These calculated values have been blurred a little, so none is exact.

Turning to F migration by the vacancy mechanism in Al2O3 (C2/m, θ-phase, on O's site, paired with a vacancy of O, charge +1) (remark: At the highest saddle the closed shell isn't the lowest electronic state), the approximate DFT-r2SCAN upper limit on E<sub>mig</sub> for 3D diffusion amounts to about 4.35 eV.
Property: (2+/+) double donor level above the valence band; system: Ti on Hf's site next to a vacancy of O in monoclinic HfO2 (P21/c); approximate DFT-HSE06 value: 3.2 eV.
Entry for an oxygen vacancy defect complexed with a lithium atom occupying a zinc lattice site in InGaZnO<sub>4</sub> (P2/m, #10, an ordered alloy): approximate DFT-HSE06 binding energy of the complex (> 0 is attractive) for neutral pair from neutral constituents = about 2.5 eV.
In the case of a (11-23) grain boundary in Ru with interstitial P at site 2, the segregation energy per defect from approximate DFT-r2SCAN is -2.07 eV.
Going by approximate DFT-r2SCAN, the segregation energy from bulk Si for Na in an interfacial interstitial site of the GaP/Si(001) heterostructure (1.69×10¹⁴ per cm²) should be about -0.02 eV.
The value we adopt for the approximate DFT-HSE06 (+/2−) transition level below the conduction band of an indium vacancy defect complexed with a nitrogen atom occupying a phosphorus lattice site in cubic InP (F-43m, #216) (remark: N_P–v_In(+1) can rearrange into a lower defect; the host may rearrange around N_P–v_In(+1); N_P–v_In can rearrange into a lower defect) is 0.61 eV.
This section concerns an oxygen interstitial complexed with a silicon atom occupying a gallium lattice site in InGaZnO<sub>4</sub> (P2/m, #10, an ordered alloy), whose binding energy of the complex (> 0 is attractive) for Si<sub>Ga</sub><sup>+</sup> + O<sub>i</sub><sup>0</sup> → (Si<sub>Ga</sub>-O<sub>i</sub>)<sup>+</sup> in approximate PBE0 is about -0.08 eV.
The short answer is that the approximate DFT-HSE06 ΔE<sub>m</sub> ([0 0 1] direction) for interstitial potassium diffusion in ordered ferroelectric Hf<sub>0.5</sub>Zr<sub>0.5</sub>O<sub>2</sub> (charge state +1) is 1.3 eV.
The table lists the approximate DFT-HSE06 binding energy of the complex (> 0 is attractive) for Fermi level at the valence band maximum for a boron vacancy defect complexed with a carbon atom occupying a nitrogen lattice site in BN (F-43m, #216) (remark: C_N–v_B(+1) can rearrange into a lower defect; C_N–v_B can rearrange into a lower defect) as 1.86 eV.
The short answer is that the approximate DFT-r2SCAN (+/0) donor level above the valence band for a scandium atom occupying a hafnium lattice site complexed with an indium atom occupying a hafnium lattice site in monoclinic HfO<sub>2</sub> (P2<sub>1</sub>/c, #14) (remark: the host may rearrange around In_Hf–Sc_Hf(+1)) is 0.39 eV.
The (+/0) donor level above the valence band for F on O's site next to Ti on Hf's site in HfO2 (Pca21), according to approximate PBE0, is 4.15 eV.
The approximate DFT-r2SCAN functional places the unrelaxed work of adhesion for a film of crystalline TiZrC<sub>2</sub> on HfSiO<sub>4</sub>, with 7 interfacial O atoms per nm² (remark: a learned potential made the glass) at about 1.84 J m⁻².
The approximate DFT-HSE06 prediction for the metastable (+/0) donor level above the valence band of a phosphorus atom occupying a nitrogen lattice site complexed with a fluorine atom occupying a nitrogen lattice site in wurtzite GaN (P6<sub>3</sub>mc, #186) is 1.99 eV.
